# Learned estimates of DFT results for known or invented materials

We ran ML-r²SCAN+rVV10 on Ba3V2O8(01-12) [R-3m]/LaGaO3(001) [Pnma] (remark: this method failed a lab check) and found that its work of separation W_sep is 1.30 J m⁻². When Ba0.5Ca0.5TiO3/BaTiO3 on KTaO3(001) is calculated with an ML model of a dielectric-dependent hybrid + spin-orbit coupling (remark: this method failed a lab check), the CBO (BaTiO3 relative to Ba0.5Ca0.5TiO3) is -0.05 eV. We ran ML-r²SCAN+rVV10 on P42/mnm TiO2(110) on P63/mmc MoTe2(0001) (remark: this method failed a lab check) and found that its work of separation W_sep is 0.33 J m⁻². We ran ML-r²SCAN with HSE06 band edges on InGaP2(001) with a VPd2 overlayer (remark: this method failed a lab check) and found that its n-type SBH is 0.85 eV. We ran ML-r2SCAN on La2MnGe4 (010) in #38 and found that its WF is 3.67 eV. When Mn2CrSi5Ge2 (100) in #5 is calculated with an ML model of the study of adsorption in HSE06+D4 (starting from r²SCAN's structures), the oxygen adsorption energy E_ads at the HSE06-D4 level is -0.63 eV. We ran ML-r2SCAN on the (30-31) surface of PaFe5 in P6/mmm and found that its WF is 3.83 eV. We ran ML-r2SCAN on a single zirconium impurity atom in fcc Au and found that its E_sol relative to the pure solute element is -1.84 eV. We ran ML-r²SCAN+rVV10 on amorphous 59SiO2-41SrO (mol%) (remark: a learned potential made the glass) and found that its gravimetric density is 3.39 g/cm³. We ran ML-r2SCAN on amorphous 77.3SiO2-22.7Al2O3 (mol%) (remark: a learned potential made the glass) and found that its energy of formation per atom is -2.96 eV per atom. We ran ML-HSE06 + spin-orbit coupling on the In0.125Ga0.875As0.375Sb0.625/Ge heterojunction, (110) orientation, at the in-plane lattice constant of GaAs (remark: this method failed a lab check) and found that its VBO (In0.125Ga0.875As0.375Sb0.625 relative to Ge) is 0.27 eV. We ran ML-HSE06 + spin-orbit coupling on the InP1−xSbx (x = 0.1875)/AlxGa1−xSb (x = 0.25) heterojunction, (001) orientation, at the in-plane lattice constant of GaSb (remark: this method failed a lab check) and found that its VBO (InP0.8125Sb0.1875 relative to Al0.25Ga0.75Sb) is -0.47 eV. When MgIn7B4Pt14 in #99 is calculated with ML-r2SCAN, the estimated VBM–CBM gap is 0.00 eV. When a neutral Sr vacancy (V_{Sr}) in SrSnO3 in #6 (Sr-rich limit) is calculated with ML-r2SCAN, the defect formation energy is 10.15 eV. When Pb4Zn2Si3O11(SeO4) in P21 is calculated with ML-r2SCAN, the mh* is 5.3 m_e. When GaAs0.5Sb0.5/In0.4375Al0.5625As on Zn0.8125Mg0.1875Te(001) is calculated with ML-HSE06 + spin-orbit coupling (remark: this method failed a lab check), the VBO (GaAs0.5Sb0.5 relative to In0.4375Al0.5625As) is 0.60 eV.